Learned estimates of DFT results (not first-principles results)

When AuPt3Rh3Sc2Zr2 (space group Pm, #6) is calculated with ML-r2SCAN meta-GGA, the binding energy per atom relative to free atoms (SOC included) is 5.91 eV/atom.
We ran ML-r2SCAN+rVV10 on Ba5Hf2RbS12Tl (space group Cm, #8) and found that its binding energy per atom relative to free atoms (SOC included) is 4.81 eV/atom.
We ran ML-r2SCAN meta-GGA on GeMg6Sb2 (space group P-62m, #189) and found that its binding energy per atom relative to free atoms (SOC included) is 2.45 eV/atom.
When LaSbO3 (space group R3m) is calculated with ML-r2SCAN meta-GGA, the binding energy per atom relative to free atoms (SOC included) is 5.48 eV/atom.